Within ML-r²SCAN+rVV10, hexagonal Se₆SrTa₃ (space group P6₃/mcm) is found to have a cohesive energy of 5.53 eV per atom.

orthorhombic Ca₃Mg₃Se₈Zn₂ (space group Pmn2₁) (300 K) was studied in ML-r²SCAN+rVV10, where its median phonon mean free path for heat conduction equals 21.5 nm.

monoclinic AsCl₆Cr (space group C2) was studied in ML-r²SCAN+U+rVV10 shifted to the HSE06 gap, where its photon energy hν at the 1 per micron onset of direct absorption equals 3.43 eV.

Within ML-r²SCAN+rVV10, P4/nmm PaN₂ (001) covered by Fm-3m Pt (100) is found to have a contact potential difference Φ(Pt) − Φ(PaN₂) of 1.80 eV.